Estimates, from a fitted model

compound | ML-estimated compression modulus [gigapascals]
Y$_2$Si$_4$As$_6$C is 65
Rh$_4$C is 270
MnNi$_{1.14}$Cu$_{0.86}$Sb is 100
PdWS4 is 28
Ni$_7$Ge$_3$ is 180
Sc(Ga2Fe)4 is 120
Ni13N2 is 210
Rb$_2$SeBr$_6$ is 16
CrIn$_3$O$_6$ is 190
Nd$_3$Si$_2$BrO$_8$ (space group Pnma) is 110
K$_{1.63}$Na$_{0.37}$MgC$_2$O$_6$ is 55
Cr$_2$Se$_3$O$_{12}$ (space group R$\bar{3}$) is 54
Sn$_4$P$_2$O$_9$ is 24
PrPO$_3$ is 100
FeCrF$_6$ is 24
YbGe$_2$ (space group Cmcm) is 69